These calculated values have been blurred a little, so none is exact

approximate HSE06 run on beta-Ga2O3 in C2/m, first-neighbour pair formed by substitutional C on the O site and a single O vacancy finished: transition level above valence band (+2/0) = 2.92 eV
approximate HSE06 run on orthorhombic Si2N2O, single Al atom replacing Si as a nearest neighbour of substitutional P on the Si site finished: +1/0 charge-state transition energy above the VBM = 0.52 eV
approximate HSE06 run on monoclinic ZrO2, nearest-neighbour configuration of Ca at a site normally held by Zr and Al occupying one Zr site (remark: the host may rearrange around Al_Zr–Ca_Zr(+1); a lower state of Al_Zr–Ca_Zr(+1) may be missing; the host may rearrange around Al_Zr–Ca_Zr(0)) finished: ε(+1/0) above the valence band maximum = 0.74 eV
approximate HSE06 run on α-Al2O3, La replacing an Al atom finished: ε(+2/+1) above the valence band maximum = 0.13 eV
approximate HSE06 run on ZrSiO4 in I41/amd, complex of a phosphorus atom occupying a silicon site and a vacant oxygen site finished: +3/+1 thermodynamic level (from VBM) = 2.8 eV
approximate HSE06 run on 4H-silicon carbide, substitutional vanadium impurity at the Si site next to a substitutional Ga impurity at the Si site finished: transition level above valence band (0/-1) = 1.39 eV
approximate HSE06 run on wurtzite GaN, nearest-neighbour configuration of the Ga monovacancy and an extra H atom between lattice sites finished: (-1/-2) level measured from the valence band maximum = 1.61 eV
approximate HSE06 run on β-Si3N4, P occupying one Si site and the V_N defect on neighbouring sites (remark: P_Si–v_N can rearrange into a lower defect) finished: 0/-3 charge-state transition energy above the VBM = 4.62 eV
approximate HSE06 run on HfZrO4 in Pc, Sr in place of one Hf atom beside Al in place of one Hf atom, an ordered alloy (remark: the host may rearrange around Al_Hf–Sr_Hf(-1)) finished: transition level above valence band (-1/-3) = 1.82 eV
approximate HSE06 run on monoclinic HfO2 in P21/c, W_Hf substitution finished: 0/-1 thermodynamic level (from VBM) = 4.74 eV
approximate HSE06 run on zinc-blende CdTe, one Na atom in place of a host Cd atom directly beside Na at a site normally held by Cd (remark: a lower state of Na_Cd–Na_Cd(0) may be missing) finished: 0/-2 ionization level above the VBM = 0.69 eV
approximate HSE06 run on wurtzite AlN, B in place of one Al atom next to Zr on the Al site finished: E(+2/+1) − E_VBM = 0.34 eV